Values estimated by a neural network for known or invented materials

We ran ML-r²SCAN on a single Zr ↔ Al site swap in CoVAlZrB6 (P-3m1, trigonal) (charge: 0) and found that its energy to exchange two nearby atoms is 1.25 eV.
When the (100) surface of SrCdSnSe4 (Ama2) is calculated with ML-r2SCAN+rVV10, the ionization potential is 5.40 eV.
When amorphous La-doped SiO2 (22 cation % La) is calculated with an ML model of a learned potential, the density is 3.13 g/cm³.
When Hf12V5Ge3Ir6S12 (C2, monoclinic) is calculated with ML-r²SCAN, the formation energy is -1.28 eV per atom.
We ran ML-r2SCAN with HSE06 band edges on a substitutional Li impurity at the Cd site (LiCd) in silver cadmium aluminum sulfide (AgCd2AlS4) (I-42m, tetragonal) (remark: further charges may be stable) and found that its transition level above valence band (+1/0) is 0.18 eV.
We ran ML-r²SCAN on the a-SiO2/Ru3Si interface (remark: a learned potential made the glass; this method failed a lab check) and found that its effective work function is 4.46 eV.
We ran ML-r2SCAN+rVV10 with HSE06 band edges on the ML ZrSe2/Cu (110) interface (remark: this method failed a lab check) and found that its electron barrier is 0.24 eV.
When a HfO2S(001) slab (P2_1/m, monoclinic) is calculated with ML-r²SCAN, the ionization potential is 6.65 eV.
When amorphous antimony-tellurium-selenium (22 at.% Sb, 38 at.% Te and 40 at.% Se) is calculated with ML-r2SCAN+rVV10 (remark: a learned potential made the glass), the density is 5.42 g/cm³.
When MnNiCoP (P2) is calculated with ML-r²SCAN, the shear modulus is 84 GPa.
When actinium vanadium cobalt oxide (AcV2CoO6) (P2/m, monoclinic) is calculated with ML-r2SCAN+U, the formation energy is -2.66 eV per atom.
We ran ML-r²SCAN on the (110) face of Rb-Y-Pt compound RbYPt2 (Amm2, orthorhombic) and found that its surface energy is 0.53 J/m².